Estimated by a model fitted to DFT

crystal	space group	system	theory	result
bixbyite Sc2O3	-	nearest-neighbour configuration of a single Cl atom replacing O and Ag occupying one Sc site	ML-estimated HSE06	fixed-charge binding energy for Ag_Sc(-1) + Cl_O(+1) → Ag_Sc–Cl_O(0) 1.31 eV
4H-SiC	-	Ga replacing C adjacent to vanadium replacing Si	estimated HSE06	association energy (Ga_{C}× + vanadium_{Si}× -> (Ga_{C}–vanadium_{Si})×, > 0 is attractive) 1.52 eV
h-BN	P63/mmc	Ag substituting for B as a nearest neighbour of an extra H atom between lattice sites	ML-predicted HSE06	binding energy when E_F lies at mid-gap 4.49 eV
wurtzite ZnO	-	Co interstitial beside F on the O site	surrogate HSE06	binding energy for all-neutral constituents -0.55 eV
rutile GeO2	P42/mnm	substitutional B on the Ge site adjacent to the Li interstitial	estimated HSE06	binding energy (positive if they attract) (B_Ge(-1) + Li_i(+1) → B_Ge–Li_i(0)) 0.99 eV
bixbyite In2O3	-	Be_i interstitial next to a Cu_i interstitial	ML-estimated HSE06	complex binding energy with E_F at the host's own trapped hole's level -1.33 eV
monoclinic HfO2	P21/c	Al on Hf's site next to Be on Hf's site	estimated HSE06	binding energy of the neutral pair 1.5 eV
bixbyite Y2O3	-	nearest-neighbor pair of a Li atom occupying an Y site and Cl at an O site	surrogate HSE06	neutral-state association energy 5.7 eV
bulk 2H-WSe2	-	Fe_i-H_i pair	ML-predicted HSE06	charge-neutral pair binding energy 0.49 eV
HfZrO4	Pc	Sb_Zr-Y_Zr pair, an ordered alloy	ML-HSE06	binding energy associated with Sb_Zr(+1) + Y_Zr(-1) → Sb_Zr–Y_Zr(0) 0.23 eV
HfSiO4	I41/amd	Zn_Si-V_Hf pair	ML-predicted HSE06	association energy for Zn_Si(0) + v_Hf(0) → Zn_Si–v_Hf(0) 1.82 eV
rhombohedral LaAlO3	-	In on Al's site next to Mg on Al's site	ML-HSE06	defect-pair binding energy for In_Al(+1) + Mg_Al(+1) → In_Al–Mg_Al(+2) 0.21 eV